{"compound": "Zr3Nb4Mo9C2N15", "space_group": "P42/mmc", "system": "N migration by the vacancy mechanism, path: the easiest", "method": "ML-r2SCAN on a learned potential's paths", "migration barrier [eV]": 1.99}
{"compound": "Zr₂₂.₅Nb₈.₂Mg₂O₆₇.₄ glass", "method": "ML-r2SCAN with HSE06's shift", "remark": "a learned potential made the glass; this method failed a lab check", "predicted Tauc gap [eV]": 4.45}
{"compound": "As1 K1 O7 P2(201̄) slab", "space_group": "C2", "system": "from the bulk band edges", "method": "ML-r2SCAN", "ionization energy [eV]": 7.54}
{"compound": "Ni(111) on W5Si3(101) (W5Si3 structure)", "method": "ML-r2SCAN+rVV10", "remark": "this method failed a lab check", "work of separation [J/m²]": 4.50}
{"compound": "Bi5 Li3 O11", "space_group": "Cc", "method": "ML-HSE06", "electronic permittivity": 5.08}
{"compound": "O6 Pu1 Rb2 Y1", "space_group": "Fm3̄m", "method": "ML-r2SCAN+U", "electron effective mass [electron masses]": 16.8}
{"compound": "monolayer MoSe2 on Ir(111)", "method": "ML-r2SCAN+rVV10", "unrelaxed work of separation [J/m²]": 1.24}
{"compound": "Br3 Ca3 Rb3 Se1 Te2", "space_group": "R3m", "method": "ML-r2SCAN+rVV10", "electron effective mass [electron masses]": 0.51}
{"compound": "Pb₃₃.₁La₁₃.₅O₅₃.₄ glass", "method": "ML-r2SCAN+rVV10", "remark": "a learned potential made the glass", "density [g/cm³]": 7.49}
{"compound": "B3 Ho1 Li6 O9", "space_group": "P2₁/c", "system": "Mg dopant on a Ho site", "method": "ML-HSE06", "remark": "further charges may be stable; 4f levels left out", "transition level above valence band (0/-1) [eV]": 0.87}
{"compound": "Ge2 Ru2 Sm1", "space_group": "P4/nmm", "system": "neutral Ge vacancy, Ge-rich", "method": "ML-r2SCAN", "formation energy [eV]": 2.91}
{"compound": "single-layer MoSSe (S side down)/HfSiS interface", "method": "ML-r2SCAN+rVV10 with HSE06 band edges", "remark": "this method failed a lab check", "electron barrier [eV]": 0.48}
{"compound": "MgCr6Sn", "space_group": "I4/mmm", "system": "(001) surface", "method": "ML-r2SCAN", "work function [eV]": 3.79}
{"compound": "Co2 Sb2 V1 Y1", "space_group": "Pmn2₁", "method": "ML-r2SCAN", "hole mass [m_e]": 1.91}
{"compound": "MgSc₂S₄ (magnesium scandium sulfide)", "space_group": "Fd3̄m", "system": "Li dopant on a Mg site", "method": "ML-r2SCAN with HSE06 band edges", "remark": "further charges may be stable", "transition level above valence band (0/-1) [eV]": 0.25}
{"compound": "La₃₃.₇Sn₃.₉Ga₁.₆O₆₀.₈ glass", "method": "ML-r2SCAN", "remark": "a learned potential made the glass", "static dielectric constant": 24.8}
{"compound": "Li1 S4 Si1 Y1", "space_group": "P2₁/m", "method": "ML-r2SCAN", "hole mass [m_e]": 1.03}
{"compound": "TiC", "space_group": "Fm-3m", "method": "ML-r2SCAN", "phonon-limited resistivity at 300 K [μΩ cm]": 12.1}
{"compound": "Al3 Cu10 Mg1 V2(010) slab", "space_group": "Cmme", "method": "ML-r2SCAN", "work function [eV]": 4.21}
{"compound": "Ca2 Ni3 O8", "space_group": "R3̄m", "method": "ML-r2SCAN+U+rVV10", "shear modulus [GPa]": 64}
{"compound": "β-AlGa₀.₅In₀.₅O₃/β-Ga₁.₂₅Al₀.₇₅O₃ heterostructure (substrate: β-In₀.₅Ga₁.₅O₃(010))", "method": "an ML model of a dielectric-dependent hybrid+SOC", "remark": "this method failed a lab check", "electron barrier from the first layer into the second [eV]": 0.50}
{"compound": "O10 Sn3 Zn4", "space_group": "I4/mmm", "system": "Zn interstitial", "method": "ML-r2SCAN with HSE06 band edges", "remark": "further charges may be stable", "transition level above valence band (+1/0) [eV]": 2.84}
{"compound": "Si₂₁.₇Ta₁₄.₅O₃₁.₉N₃₁.₉ glass", "method": "ML-r2SCAN with HSE06's shift", "remark": "a learned potential made the glass; this method failed a lab check", "predicted Tauc gap [eV]": 3.51}
{"compound": "amorphous Sn43Al27In15Mg15 oxide", "method": "ML-r2SCAN+rVV10", "remark": "a learned potential made the glass", "Young's modulus [GPa]": 133}
{"compound": "SrAuZnAl2", "space_group": "I4mm", "method": "ML-r2SCAN", "bulk modulus [GPa]": 71}
{"compound": "amorphous SiO2/HfO2 with an oxide layer of 75% Cs and 25% V", "method": "ML-r2SCAN", "remark": "a learned potential made the glass; this method failed a lab check; the HfO2 is largely crystalline", "threshold shift [V]": -1.718}
{"compound": "Tl5ScSe4", "space_group": "C2/m", "method": "ML-r2SCAN+rVV10", "hole mass [m_e]": 0.37}
{"compound": "Cs3P2I9", "space_group": "P-3m1", "system": "(0001) surface", "method": "ML-r2SCAN", "ionization energy [eV]": 5.48}
{"compound": "Al2 Cr3 Mn1 Sc6", "space_group": "P3̄m1", "method": "ML-r2SCAN", "predicted band gap [eV]": 0.00}
{"compound": "O5 Sr1 Zr2", "space_group": "Cmme", "system": "O vacancy", "method": "ML-HSE06", "remark": "further charges may be stable", "transition level above valence band (+1/0) [eV]": 4.50}
{"compound": "Os", "space_group": "P63/mmc", "system": "(0001) surface", "method": "ML-r2SCAN+rVV10", "surface energy [J/m²]": 3.48}
{"compound": "KNb0.75Sb0.25O3/SrTiO3 on SrSnO3(001)", "method": "an ML model of a dielectric-dependent hybrid+SOC", "remark": "this method failed a lab check", "electron barrier from the first layer into the second [eV]": 0.57}